Estimates, from a fitted model

# ML-estimated incompressibility [GPa]; ML-estimated volume per atom [Å³/atom]; ML-estimated total thermal conductivity [W m⁻¹ K⁻¹]
HfTe0.8Se1.2, 35.3, 27, 3.04
PrCO3F, 103, 12.2, 2.01
RbH2, 10.6, 21, 2.61
Li2Mg(CO3)2, 70, 9.3, 3.70
Hf5B6, 215, 12.1, 49.3
EuCdAgSnAs3, 50.0, 25, 1.26
FeGaAgF7, 57, 13.0, 1.81
RbEuFe4P4, 62, 17.8, 3.82
Rb2Ag2W3C4N8, 29.7, 18.9, 1.85
PbCrSe3 (space group Pm-3m, No. 221), 52, 23, 0.99
Sr3Sc4O9 (space group R-3m), 131, 13.6, 3.38
ZnN3, 28.5, 14.2, 2.87
Ho2GeRu2, 124, 19.2, 8.9
Sn7TiO16, 207, 11.7, 21.6
Ca(OsAs3)4 (space group Im-3, No. 204), 142, 18.3, 3.55
CaS10Tm6, 79, 22, 1.63
YBi2, 57, 29, 17.5
Na4GeSe3, 24.2, 25, 1.10
Pd3Sb2Se8, 28.2, 24, 1.71
Sr2Cu2NiBi2O2, 62, 19.3, 8.6
Li2CdO2 (space group P-3m1), 91, 10.3, 5.9
CaP2S6, 26.8, 23, 2.20
Cu0.25Na0.75IO2, 31.8, 17.2, 1.46
Re0.01Ni0.99, 192, 11.0, 138